# Approximate values from a learned model for possibly hypothetical materials (not first-principles results)

an ML model of the study of adsorption in HSE06+D4 (starting from r2SCAN's structures) predicts that Ca2SnGeP4(100) (I-4) has a HSE06-D4 adsorption energy of OH of -0.8 eV.

ML-r2SCAN+rVV10 gives HgI4As2H4Cl2 (C2/m) a modulus of rigidity (G) of 6 GPa.